Learned estimates of DFT results for materials that may not exist (not calculations):

NiBa2TeO6 (R-3m)
functional: ML-r2SCAN+U
effective mass of a hole (m*_h): 3.20 m0

CuK3F6 (R-3)
functional: ML-DFT-r2SCAN
effective mass of a hole (m*_h): 46 m0

TlCsGe2Cl8 (P-1)
functional: ML-r2SCAN+rVV10
effective mass of a hole (m*_h): 2.98 m0

BeZn3O4 (P-43m)
functional: ML-DFT-r2SCAN
effective mass of a hole (m*_h): 1.69 m0

TcTl3Br7 (Cm)
functional: ML-r2SCAN+rVV10
effective mass of a hole (m*_h): 2.00 m0

AcLaNa2Te4 (P2/m)
functional: ML-r2SCAN+rVV10
effective mass of a hole (m*_h): 0.98 m0

Y4Te4O26S4 (P2_1)
functional: ML-DFT-r2SCAN
effective mass of a hole (m*_h): 8.3 m0

YNaPo2 (R-3m)
functional: ML-r2SCAN+rVV10
effective mass of a hole (m*_h): 0.46 m0

Sc3MgO7 (P2_1)
functional: ML-r2SCAN+U
effective mass of a hole (m*_h): 5.7 m0

BePb26S27 (I4/mmm)
functional: ML-DFT-r2SCAN
effective mass of a hole (m*_h): 0.237 m0

C10H15LiO2S (P-1)
functional: ML-r2SCAN+rVV10
effective mass of a hole (m*_h): 10.3 m0

Ag2Ga2ZnMg3Te6Se2 (P-1)
functional: ML-DFT-r2SCAN
effective mass of a hole (m*_h): 0.80 m0

Ca2Sr6Sb4S9O9 (F222)
functional: ML-DFT-r2SCAN
effective mass of a hole (m*_h): 2.10 m0

C15H13Br4NO4 (P-1)
functional: ML-r2SCAN+rVV10
effective mass of a hole (m*_h): 8.9 m0

PtPbLi4O6 (P-1)
functional: ML-DFT-r2SCAN
effective mass of a hole (m*_h): 2.84 m0

Na2GdCeTi4Se12 (C2)
functional: ML-r2SCAN+U
effective mass of a hole (m*_h): 5.6 m0

HfZrAsNO (C2)
functional: ML-DFT-r2SCAN
effective mass of a hole (m*_h): 0.47 m0

Ag2RaF4 (Cmmm)
functional: ML-DFT-r2SCAN
effective mass of a hole (m*_h): 2.05 m0

Li6B4O11 (Pc)
functional: ML-DFT-r2SCAN
effective mass of a hole (m*_h): 10.6 m0

NH4PbCl3 (P-6)
functional: ML-r2SCAN+rVV10
effective mass of a hole (m*_h): 0.58 m0

Na6TlCl8 (Fm-3m)
functional: ML-r2SCAN+rVV10
effective mass of a hole (m*_h): 3.9 m0

Ga2InAl3Sr3Se12 (P4/nbm)
functional: ML-r2SCAN+rVV10, without spin-orbit coupling, averaged at 300 K, over all directions
avg. m_h*: 1.62 m0

BiSmO2Te (I4mm)
functional: ML-DFT-r2SCAN
effective mass of a hole (m*_h): 0.51 m0

ZnNH (I-42m)
functional: ML-r2SCAN+rVV10
effective mass of a hole (m*_h): 1.10 m0

InCrB2O6 (R-3)
functional: ML-r2SCAN+U+rVV10
effective mass of a hole (m*_h): 3.11 m0

Mg2SrBa3Ge2Se10 (P-1)
functional: ML-DFT-r2SCAN
effective mass of a hole (m*_h): 1.46 m0

Rb2Ni3Te4 (Fddd)
functional: ML-DFT-r2SCAN
effective mass of a hole (m*_h): 1.11 m0

La2SbBr11 (Ibam)
functional: ML-DFT-r2SCAN
effective mass of a hole (m*_h): 3.3 m0

LiSc(SO4)2 (P-3)
functional: ML-DFT-r2SCAN
effective mass of a hole (m*_h): 4.9 m0

Pb3NpLa2F15 (P4/mnc)
functional: ML-DFT-r2SCAN
effective mass of a hole (m*_h): 48 m0

Ga9Al3Mg10O28 (Pmma)
functional: ML-DFT-r2SCAN
effective mass of a hole (m*_h): 3.9 m0

GaInCu2Te2Se2 (C2)
functional: ML-r2SCAN+rVV10
effective mass of a hole (m*_h): 0.54 m0